Estimates for ideal, clean interfaces

Formula & Method & Remark & Result \\
\hline
Rh (111) (Fm-3m)/Pd (111) (Fm-3m) & ML-predicted r2SCAN+rVV10 & - & work of separation (WoS) 4.6 J/m2 \\
PdCu₃ (111) (Pm-3m)/Ta₂C (0001) (P-3m1) & ML-predicted r2SCAN+rVV10 & - & work of separation (WoS) 4.58 J/m2 \\
MoO₂ (101) (P4₂/mnm)/Nb₂AlC (0001) (P6₃/mmc) & ML-predicted r2SCAN+rVV10 & - & work of separation (WoS) 3.95 J/m2 \\
Co (111) (Fm-3m)/ZrNi₃ (0001) (P6₃/mmc) & ML-predicted r2SCAN+rVV10 & - & work of separation (WoS) 4.11 J/m2 \\
InGaO₃ (10-10) (P6₃/mmc)/YPO₄ (100) (I4₁/amd) & ML-predicted r2SCAN+rVV10 & - & work of separation (WoS) 1.1 J/m2 \\
W(110) on MgCO3(10−14) (calcite structure) & ML-predicted r2SCAN+rVV10 & this method failed a lab check: a work of adhesion's change between two substrates & interfacial cleavage energy 0.79 J/m2 \\
AlNbO₄ (20-1) (C2/m)/ZnAs (001) (Pbca) & ML-predicted r2SCAN+rVV10 & - & work of separation (WoS) 0.35 J/m2 \\
NiGe (001) (Pnma)/HfW₂ (100) (Fd-3m) & ML-predicted r2SCAN+rVV10 & - & work of separation (WoS) 4.56 J/m2 \\
NiSb₂ (110) (Pnnm)/HoHg (110) (Pm-3m) & ML-predicted r2SCAN+rVV10 & - & work of separation (WoS) 2.26 J/m2 \\
P-31m Ta2N(10-10) on P42/nmc HfO2(100) & ML-predicted r2SCAN+rVV10 & this method failed a lab check: work of separation & work of separation (WoS) 2.37 J/m2 \\
interface between Cr (110) and Al₂SiO₅ (001) (andalusite structure) & ML-predicted r2SCAN+rVV10 & this method failed a lab check: a work of adhesion's change between two substrates & interfacial cleavage energy 1.56 J/m2 \\
V₈N (100) (P4₂/mnm)/PbTiO₃ (210) (P4mm) & ML-predicted r2SCAN+rVV10 & this method failed a lab check: work of separation & work of separation (WoS) 3.13 J/m2 \\
I4/mcm CuAl2(211) on Pmmn TaNi3(010) & ML-predicted r2SCAN+rVV10 & - & work of separation (WoS) 4.4 J/m2 \\
Fd-3m HfW2(111) on I4/mmm Y2BiO2(001) & ML-predicted r2SCAN+rVV10 & - & work of separation (WoS) 3.2 J/m2 \\
CuAl₂ (110) (I4/mcm)/RuAl₂ (101) (Fddd) & ML-predicted r2SCAN+rVV10 & this method failed a lab check: work of separation & work of separation (WoS) 2.88 J/m2 \\
Cu (110) (Fm-3m)/NiF₂ (110) (P4₂/mnm) & ML-predicted r2SCAN+rVV10 & this method failed a lab check: work of separation & work of separation (WoS) 0.99 J/m2 \\
SrBi₂O₄ (100) (C2/m)/Ba₂SnO₄ (001) (I4/mmm) & ML-predicted r2SCAN+rVV10 & - & work of separation (WoS) 0.35 J/m2 \\
Mo₂B (101) (I4/mcm)/Ti₃Al (10-10) (P6₃/mmc) & ML-predicted r2SCAN+rVV10 & - & work of separation (WoS) 4.84 J/m2 \\
LaOS (110) (Cmce)/Pr₂O₂Se (0001) (P-3m1) & ML-predicted r2SCAN+rVV10 & - & work of separation (WoS) 0.86 J/m2 \\
PdSi (011) (Pnma)/NbPd₃ (112) (I4/mmm) & ML-predicted r2SCAN+rVV10 & - & work of separation (WoS) 3.21 J/m2 \\
Ti₅Si₃ (10-11) (P6₃/mcm)/DyCl₃ (010) (Cmcm) & ML-predicted r2SCAN+rVV10 & this method failed a lab check: work of separation & work of separation (WoS) 1.31 J/m2 \\
Fm-3m NiSi2(110) on F-43m InSb(110) & ML-predicted r2SCAN+rVV10 & this method failed a lab check: work of separation & work of separation (WoS) 0.86 J/m2 \\
Ti₂AlC (0001) (P6₃/mmc)/TiO₂ (101) (P4₂/mnm) & ML-predicted r2SCAN+rVV10 & this method failed a lab check: work of separation & work of separation (WoS) 3.65 J/m2 \\
IrO₂ (101) (P4₂/mnm)/Zr₃Si (100) (P4₂/n) & ML-predicted r2SCAN+rVV10 & - & work of separation (WoS) 5.67 J/m2 \\